Estimated by a model fitted to DFT

Crystal, Symmetry, Case, Functional, Remark, Result
α-quartz SiO2, P3221, single Cu interstitial next to one As atom in place of a host O atom, ML-estimated HSE06, shallow levels aren't counted, transition level for 0/-2 relative to the VBM 6.77 eV
HfSiO4, I41/amd, Be at a Hf site next to Ge in place of one Hf atom, ML-predicted HSE06, -, binding energy associated with Be_Hf(0) + Ge_Hf(0) → Be_Hf–Ge_Hf(0) 0.55 eV
wurtzite AlN, -, V_N-V_N pair, ML-HSE06, shallow levels aren't counted, energy of the +4/+3 transition below the conduction band bottom 5.04 eV
germanium, -, Sb_Ge–V_Ge complex in the -1 charge state, ML-estimated HSE06, -, kinetic barrier to long-range diffusion 0.99 eV
cubic GaAs, -, complex of As replacing a Ga atom and a Ta atom occupying a Ga site, ML-predicted HSE06, shallow levels aren't counted, energy of the +3/+2 transition below the conduction band bottom 1.29 eV
cubic Sc2O3, Ia-3, one N atom in an interstitial position in the first coordination shell of substitutional Sr on the Sc site, ML-estimated HSE06, shallow levels aren't counted, transition level above valence band (-3/-4) 4.72 eV
diamond, -, nearest-neighbor pair of Si in place of one C atom and Ga substituting for C, estimated HSE06, shallow levels aren't counted, transition level above valence band (+1/0) 2.24 eV
WSe2, P63/mmc, "interstitial S diffusion, bulk 2H, charge -2", ML-estimated r2SCAN, -, energy barrier for diffusion (excluding formation) 1.34 eV
monoclinic HfO2, -, F atom occupying an O site beside a Br atom occupying an O site, ML-predicted HSE06, -, binding energy when E_F lies at mid-gap 0.02 eV
hexagonal La2O3, -, complex of a Mg atom occupying a La site and a H_i interstitial, ML-estimated HSE06, shallow levels aren't counted, transition level for 0/-2 relative to the VBM 3.65 eV
HfZrO4, Pc, "Lu_Zr-Mg_Hf pair, an ordered alloy", estimated HSE06, -, binding energy of the -3 complex -0.25 eV
fluorite CeO2, -, complex of a F atom occupying an O site and substitutional Y on the Ce sublattice, surrogate HSE06, -, "binding energy, neutral complex from neutral partners 3.2 eV"
bixbyite In2O3, -, C_O substitution paired with a vacant In site, estimated HSE06, -, fixed-charge binding energy (q = +5) 5.61 eV
diamond cubic Si, Fd-3m, nearest-neighbor pair of a K_i interstitial and a Fe interstitial, ML-estimated HSE06, -, binding energy (positive if they attract) (Fe_i(+1) + K_i(+1) → Fe_i–K_i(+2)) -0.2 eV
h-BN, -, first-neighbour pair formed by an extra O atom between lattice sites and one Cu atom in an interstitial position, ML-predicted HSE06, shallow levels aren't counted, energy of the +1/0 transition above the valence band top 2.19 eV
zinc-blende GaP, -, Sn_Ga-V_Ga complex, ML-predicted HSE06, shallow levels aren't counted, position of the +1/0 level above the VBM 0.14 eV
Si2N2O, Cmc21, S at an O site beside an O_N substitution, ML-estimated HSE06, -, reaction energy gain for O_N(-3) + S_O(0) → O_N–S_O(-3) 0.8 eV
GaSb, -, "-2 state of vacancy-assisted Ba on Ga sites (with V_Ga), zinc-blende", ML-predicted r2SCAN, -, long-range migration barrier 2.19 eV
wurtzite GaN, P63mc, nearest-neighbour configuration of the Ni interstitial and substitutional Nb on the Ga site, ML-predicted HSE06, shallow levels aren't counted, E(+3/+2) − E_VBM 0.64 eV
4H-SiC, -, substitutional gallium on the silicon sublattice next to tungsten substituting for carbon, ML-HSE06, -, equilibrium binding energy at mid-gap 1.56 eV
β-Ga2O3, -, complex of a tantalum atom occupying a gallium site and the oxygen vacancy, estimated HSE06, shallow levels aren't counted, ε(+4/+2) referenced to the valence band edge 2.21 eV
bulk 2H-MoS2, -, Lu_Mo-Mo_S complex, ML-HSE06, shallow levels aren't counted, +1/0 thermodynamic level below the CBM 1.19 eV
cubic Y2O3, -, complex of a Ge atom occupying an Y site and a Nb_Y substitution, ML-estimated HSE06, shallow levels aren't counted, transition level above valence band (+3/+1) 3.2 eV
zinc-blende AlAs, F-43m, "nearest-neighbor pair of an extra, interstitial Cu atom and substitutional Ti on the Al sublattice", estimated HSE06, -, charge-neutral pair binding energy 0.95 eV
zinc-blende SiGe, F-43m, "nearest-neighbour configuration of the O interstitial and F on the Si sublattice, an ordered alloy", ML-predicted HSE06, -, binding energy of the neutral pair 1.14 eV
alpha-SnO, P4/nmm, Al_Sn-F_O complex, ML-HSE06, -, "binding energy, neutral complex from neutral partners 0.69 eV"
LiTaO3, R3c, "migration of interstitial S, rhombohedral, charge +2", ML-predicted r2SCAN, -, hopping barrier for long-range diffusion 1.17 eV
m-ZrO2, -, single Sr atom replacing Zr in the first coordination shell of W on the Zr sublattice, surrogate HSE06, shallow levels aren't counted, "0/-1 level, VBM-referenced 3.4 eV"
alpha-Al2O3, R-3c, nearest-neighbor pair of Li substituting for Al and Cl at an O site, ML-predicted HSE06, shallow levels aren't counted, 0/-1 ionization level above the VBM 1.36 eV
BAs, -, "mobile interstitial Si, q = +2, zinc-blende", ML-predicted HSE06, -, activation energy for migration 1.73 eV
InGaZnO4, P2/m, "nearest-neighbor pair of a N atom occupying an O site and Al at an In site, an ordered alloy", ML-predicted HSE06, -, neutral complex dissociation energy -0.03 eV
wurtzite BeO, -, Y on Be's site next to interstitial Co, ML-HSE06, -, energy gain upon Y_Be(+1) + Co_i(0) → Y_Be–Co_i(+1) 0.78 eV